Estimated by a model fitted to DFT

With ML-predicted r2SCAN+rVV10, we obtain for tetragonal CuAu(110) grown on monoclinic ZrSe₃(001) (remark: this method failed a lab check: work of separation) an ideal work of separation (W_sep) of 0.97 J/m². Calculations on Pd(111) deposited on Ni₂Si(100) with ML-predicted r2SCAN+rVV10 (remark: this method has passed no lab check, and failed one on pairs that react) yield a separation work of 3.97 J/m². With ML-predicted r2SCAN+rVV10, we obtain for tetragonal TiAl₃(112) grown on tetragonal CuAl₂(110) an ideal work of separation (W_sep) of 2.56 J/m². Calculations on cubic ScAl₃(100) grown on sodalite-type Ca₄Al₆O₁₃(100) with ML-predicted r2SCAN+rVV10 (remark: this method failed a lab check: work of separation) yield an ideal work of separation (W_sep) of 1.13 J/m². With ML-predicted r2SCAN+rVV10, we obtain for Ag(001) deposited on Ni₂Si(100) (remark: this method has passed no lab check, and failed one on pairs that react) a separation work of 2.34 J/m². Calculations on tetragonal Zr₃Te(110) grown on hexagonal Hf₂S(0001) with ML-predicted r2SCAN+rVV10 yield an ideal work of separation (W_sep) of 3.93 J/m². Calculations on cubic ScF₃(110) grown on tetragonal LaCuOSe(100) with ML-predicted r2SCAN+rVV10 yield an ideal work of separation (W_sep) of 0.79 J/m². With ML-predicted r2SCAN+rVV10, we obtain for P-31c Ti3O(10-11) on P42/mnm MoO2(100) an ideal work of separation (W_sep) of 4.13 J/m². Calculations on orthorhombic CaBr₂(010) grown on tetragonal Ba₂HfS₄(001) with ML-predicted r2SCAN+rVV10 yield an ideal work of separation (W_sep) of 0.36 J/m². Calculations on hexagonal Mo₂GaC(101̄0) grown on chalcopyrite AgInTe₂(110) with ML-predicted r2SCAN+rVV10 (remark: this method failed a lab check: work of separation) yield an ideal work of separation (W_sep) of 1.02 J/m². Calculations on La(111) on MoSi2(110) (molybdenum disilicide structure) with ML-predicted r2SCAN+rVV10 (remark: this method has passed no lab check, and failed one on pairs that react) yield a separation work of 2.71 J/m². With ML-predicted r2SCAN+rVV10, we obtain for Cmcm ScGe2(010) on P-6m2 WN(10-12) an ideal work of separation (W_sep) of 3.83 J/m². Calculations on bcc Nb(110) grown on orthorhombic MoP₂(021) with ML-predicted r2SCAN+rVV10 yield an ideal work of separation (W_sep) of 3.97 J/m². With ML-predicted r2SCAN+rVV10, we obtain for Ti(0001) deposited on HfSi₂(111) (remark: this method has passed no lab check, and failed one on pairs that react) a separation work of 4.35 J/m². With ML-predicted r2SCAN+rVV10, we obtain for Pb(001) deposited on MoN(101̄1) (remark: this method has passed no lab check, and failed one on pairs that react) a separation work of 1.6 J/m². Calculations on fluorite-type NiSi₂(110) grown on tetragonal TiAl₃(112) with ML-predicted r2SCAN+rVV10 yield an ideal work of separation (W_sep) of 2.58 J/m².